Ni3ZnSi5 (C2/c, #15) by ML-r²SCAN -> maximum plasma frequency 5.98 eV
YZn11Ga (C2/m, #12) by ML-r²SCAN -> maximum plasma frequency 6.72 eV
Ta3V3Sb2 (C2221) by ML-r²SCAN -> maximum plasma frequency 2.02 eV
Ba4CuAg (C2/c, #15) by ML-r²SCAN -> maximum plasma frequency 2.02 eV
Ba2Pt3Al5 (Ibam, #72) by ML-r²SCAN -> maximum plasma frequency 3.05 eV
Y3AlZn (C2/m) by ML-r²SCAN -> maximum plasma frequency 2.27 eV
Sc2In3Sn6IrS4 (P4/mmm, #123) by ML-r²SCAN -> maximum plasma frequency 3.48 eV
Ca2Te3Pd (Pmm2) by ML-r²SCAN -> maximum plasma frequency 3.52 eV
La3As2Si4 (C2/m) by ML-r²SCAN -> maximum plasma frequency 4.86 eV
Ca4SbSe3 (I4/mmm) by ML-r2SCAN+rVV10 -> maximum plasma frequency 3.60 eV
Pd3Al4 (Immm, #71) by ML-r²SCAN -> maximum plasma frequency 6.78 eV
Sr2VIr4Si3 (P-4m2) by ML-r²SCAN -> maximum plasma frequency 2.76 eV